At the ML-r²SCAN level, VRu2O6 (P321) shows a Poisson's ratio of 0.30.